# A fitted model's guesses (not calculations)

an ML model of a dielectric-dependent hybrid+SOC predicts that the Ba0.5Sr0.5TiO3/Ca0.5Pb0.5SnO3 interface, (001) orientation, at the in-plane lattice constant of KNbO3 (remark: this method failed a lab check) has a conduction band discontinuity ΔEc (positive if higher in the second layer) of 0.63 eV. ML-r²SCAN+U gives BaMn(SO4)2 (C2/m, No. 12) a predicted electronic band gap of 5.09 eV.